# Machine-learning estimates for possibly hypothetical materials (not first-principles results)

Compound & Theory & Interfacial energy per unit area (γ_int) [J/m2] \\
\hline
Mg2La in contact with CdSe (0001) & ML-DFT (r2SCAN) & -2.10 \\
TaCr2 in contact with AlSb (110) & ML-DFT (r2SCAN) & 1.15 \\
Ca2N on diamond(110) & ML-DFT (r2SCAN) & 3.82 \\
Ti3Cu4 in contact with AlN (000-1) & ML-DFT (r2SCAN) & 1.82 \\
YSi on InAs(001) & ML-DFT (r2SCAN) & -0.47 \\
NiSi2 in contact with CdZnTe2 (001) & ML-DFT (r2SCAN) & 0.97 \\
VPt3 on AlSb(110) & ML-DFT (r2SCAN) & -0.54 \\
VB2 on Ge(001) & ML-DFT (r2SCAN) & 1.86 \\